Surrogate-model predictions

formula  symmetry  system  functional  result
θ-Al2O3  -  first-neighbour pair formed by one In atom in place of a host Al atom and a single Be atom replacing Al  surrogate HSE06  binding energy (positive if they attract) (Fermi level at the valence band's top) 0.12 eV
zinc-blende GaSb  -  interstitial Mn beside W on the Ga site  estimated HSE06  neutral binding energy 0.71 eV
β-Ga2O3  -  Fe on Ga's site next to Si on Ga's site  ML-estimated HSE06  binding energy (positive if they attract) (Fe_Ga(0) + Si_Ga(+1) → Fe_Ga–Si_Ga(+1)) 0.02 eV
4H-SiC  -  Ti occupying one Si site as a nearest neighbour of Ti at a site normally held by Si  ML-estimated HSE06  charge-conserving binding energy for Ti_Si(0) + Ti_Si(0) → Ti_Si–Ti_Si(0) 0.11 eV
Ge-I  -  nearest-neighbor pair of Sb replacing a Ge atom and Pd replacing a Ge atom  estimated HSE06  reaction energy gain for Pd_Ge(-2) + Sb_Ge(+1) → Pd_Ge–Sb_Ge(-1) 0.73 eV
zinc-blende GaAs  -  As_Ga substitutional defect directly beside Mo on the Ga sublattice  ML-predicted HSE06  association energy for As_Ga(0) + Mo_Ga(0) → As_Ga–Mo_Ga(0) 0.34 eV
HfZrO4  Pc  complex of indium on the zirconium site and a fluorine interstitial, an ordered alloy  surrogate HSE06  binding energy for E_F pinned at mid-gap 0.05 eV
monoclinic HfO2  P21/c  O vacancy paired with interstitial Ni  estimated HSE06  binding energy (Fermi level at mid-gap) 0.64 eV